Throughout this document, values are a machine-learned model's estimates of what the named functional would produce, not calculations or measurements. Some random noise has been added.

Next is a vacancy whose nearest neighbours include two N and two Mg in diamond-cubic Ge (Fd-3m), where estimated HSE06 puts the total complex binding energy (summed formation energies of the neutral constituents minus that of the neutral cluster) at 4.5 eV.
Estimated incremental binding energy (separate cluster and interstitial minus the combined complex, all neutral) for the complex formed when interstitial Pt joins the Sn2V cluster in diamond-cubic Ge (Fd-3m) (estimated HSE06): 2.9 eV.
Our estimated HSE06 estimate of the binding energy (positive if they attract) (between neutral defects) for Nb_Ge-Cu_i in zinc-blende SiGe (F-43m, #216, an ordered alloy) is about 1.0 eV.
Note that the estimated HSE06 incremental interstitial binding energy for the vacancy-centred Ga4V cluster in diamond cubic Si (#227) after capturing interstitial Zn (remark: all defects neutral) is 3.0 eV.
In this work, the pairing energy for neutral defects (positive means attraction) for Be on Ge's site next to interstitial Co in zinc-blende SiGe (F-43m, an ordered alloy) at the estimated HSE06 level is 2.15 eV.
The estimated HSE06 value of the cluster binding energy (isolated neutral vacancy and dopants minus the neutral cluster) for a monovacancy with one Se and one Al substituted in its first shell in germanium (Ge) is 2.8 eV.
Entry for Ni on Ge's site next to P on Ge's site in zinc-blende SiGe (F-43m, an ordered alloy): estimated HSE06 E_bind for neutral pair from neutral constituents (energy released on pairing) = 1.4 eV.
For Ni on Ge's site next to interstitial Hf in diamond-cubic Ge (Fd-3m), the estimated HSE06 E$_b$ for neutral defects (positive if bound) is about 2.2 eV.
